# Predictions of a model fitted to DFT for possibly hypothetical materials

ML-r²SCAN+rVV10 run on W(110) on a SrO-terminated SrTiO₃(001) (cubic perovskite structure) substrate (remark: this method failed a lab check) finished: work of separation = 1.15 J/m²
ML-r2SCAN meta-GGA run on amorphous SiO₂/HfO₂ with a mixed-oxide dipole layer (75% Ce, 25% La) (remark: a learned potential made the glass; this method failed a lab check; the HfO2 is largely crystalline) finished: threshold shift = -0.510 V
ML-r2SCAN meta-GGA run on PtAu₂Al₆ (space group No. 139) finished: estimated band gap = 0.00 eV
ML-r²SCAN+rVV10 run on KRbTe3W6S3 (space group Fdd2) finished: bulk modulus = 38.1 GPa
an ML model of the study of adsorption in HSE06 (starting from r²SCAN's structures) run on Ca3Y9Al2Au7 (space group P3), (10-10) surface finished: adsorption energy of OH by HSE06 = -2.52 eV
ML-DFT (PBEsol) run on Zr₅Al₂Ga₃ReNi (space group No. 111) finished: shear modulus = 68 GPa
ML-r2SCAN meta-GGA run on CsPaUO₆ (space group No. 74) finished: estimated band gap = 2.03 eV
ML-HSE06+SOC run on Al0.3125Ga0.6875As0.5P0.5/In0.1875Al0.8125P on GaAs(110) (remark: this method failed a lab check) finished: hole barrier from the first layer into the second = 0.52 eV
ML-r2SCAN meta-GGA run on ZrCo₄Ge₂ (space group No. 136) finished: shear modulus = 58 GPa
ML-HSE06 hybrid DFT run on C₄H₈K₂N₄NiSe₁₀ (space group No. 14) finished: estimated band gap = 1.60 eV
ML-r2SCAN meta-GGA run on MoO3 (space group Cmcm) (remark: without LO-TO splitting) finished: highest zone-center phonon frequency = 1008 cm⁻¹
ML-r2SCAN meta-GGA run on La₅Y₃Mg₂Pd₃Pt₂ (space group No. 81) finished: shear modulus = 16.4 GPa